Surrogate-model predictions

alpha-Al2O3 in R-3c, nearest-neighbour configuration of Cd on the Al sublattice and F substituting for O / ML-predicted HSE06 (remark: shallow levels aren't counted) / transition level above valence band (0/-2) 7.45 eV
BN in F-43m, C on N's site next to interstitial vanadium (V, which isn't a vacancy) / ML-estimated HSE06 hybrid DFT (remark: shallow levels aren't counted) / (1-/0) CTL above the VBM 5.52 eV
3C-SiC, Au-on-Si substitution adjacent to Lu substituting for Si / ML-HSE06 (remark: shallow levels aren't counted) / (-1/-2) level measured from the valence band maximum 1.31 eV
C-type Sc2O3, Se_O-Be_i complex / ML-HSE06 (remark: shallow levels aren't counted) / transition level above valence band (0/-1) 5.59 eV
rutile GeO2, substitutional Sc on the Ge site directly beside the Ba-on-Ge substitution / ML-HSE06 (remark: shallow levels aren't counted) / -1/-2 thermodynamic level (from VBM) 1.87 eV
hafnon, HfSiO4, Mn occupying one Hf site paired with a single Cu atom replacing Si at nearest-neighbour distance / ML-estimated HSE06 (remark: shallow levels aren't counted) / -2/-3 charge-state transition energy above the VBM 3.34 eV
hexagonal GaN, nearest-neighbour configuration of substitutional La on the Ga site and the C-on-Ga substitution / ML-estimated HSE06 (remark: shallow levels aren't counted) / transition level above valence band (+1/0) 3.03 eV
β-Ga2O3 in C2/m, In_Ga-Li_Ga pair / ML-predicted HSE06 (remark: shallow levels aren't counted) / +1/0 thermodynamic level (from VBM) 1.05 eV